crystal	functional	remark	work of separation [J m-2]
cadmium (0001) in contact with yttrium oxide (110)	ML-r2SCAN+rVV10	this method failed a lab check	0.81
Ce(001) on Mo2C(111) (ζ-Fe2N structure)	ML-r2SCAN+rVV10	this method failed a lab check	3.50
scandium trialuminide (111) in contact with lithium chloride (110)	ML-r2SCAN+rVV10	this method failed a lab check	0.45
Al3Sc(111) on Sr-ended SrHfO3(101) (orthorhombic perovskite structure)	ML-r2SCAN+rVV10	this method failed a lab check	1.14
Cu<sub>3</sub>Au (111) in contact with α-cristobalite-structured silica (111)	ML-r2SCAN+rVV10	this method failed a lab check	0.63
sodium (110) in contact with polar orthorhombic hafnia-structured zirconia (100)	ML-r2SCAN+rVV10	this method failed a lab check	0.82
nickel monoaluminide (110) in contact with Si-terminated cobalt monosilicide (111)	ML-r2SCAN+rVV10	this method failed a lab check	3.11
cobalt aluminide (110) in contact with dititanium nitride (110)	ML-r2SCAN+rVV10	this method failed a lab check	3.21